To the reader: each result here is what a machine-learned model estimates the named functional would give, not a calculation or measurement. Some random noise has been added.

In the estimated HSE06 description of a defect pair in SiGe (F-43m) with the Cr_i defect next to Nb at a site normally held by Ge, the neutral-pair binding energy (positive when the pair is more stable than its separate neutral parts) is 2.2 eV.
We consider the Bi_Si substitutional defect at the Si(111) face beneath a layer of TiPt3 (remark: an idealized interface), for which the estimated r2SCAN segregation energy (dopant energy at the best interface site minus that inside the semiconductor) is -1.7 eV.
The neutral binding energy (referenced to the two isolated neutral defects, positive if pairing is favoured) that estimated HSE06 assigns to the nearest-neighbour configuration of Pd occupying one Ge site and vanadium at an interstitial site in SiGe (F-43m) is 1.8 eV.
If you need the binding energy (cost of moving the two defects far apart, all species neutral) for the Sr_Ce substitutional defect and substitutional Mo on the Ce site on neighbouring sites in fluorite CeO2, estimated HSE06 gives 0.90 eV.
At the estimated HSE06 level, the pair dissociation energy (energy needed to split the neutral pair into isolated neutral defects) for a single Fe interstitial directly beside interstitial N in Si (Fd-3m) is 1.8 eV.
For an extra Hf atom between lattice sites at the plane of contact between ZrSi2 and Ge(110) (remark: an idealized interface), estimated r2SCAN gives the energy of segregation (dopant at the optimal interface site minus dopant in the semiconductor) as about -2.16 eV.
Our estimated r2SCAN estimate of the minimum segregation energy (interface minus semiconductor interior, at the most favourable site) for an interstitial Nb atom at the interface between ScGe and Ge(111) (remark: an idealized interface) is about -2.1 eV.
The estimated r2SCAN value of the interfacial work of separation for MgF2(110) (rutile structure) covered first with H at 11.8 atoms per nm² and then with Al3Sc(111) (remark: not checked against measurements) is 0.19 J/m2.
Our estimated HSE06 estimate of the total binding energy for the dopant-decorated vacancy ZnIn3V in Si (remark: all defects neutral) is about 7.0 eV.
With the estimated HSE06 functional, the total vacancy-dopant binding energy for a dopant-vacancy complex of composition Mg3SiV in germanium (remark: all defects neutral) works out to 3.5 eV.
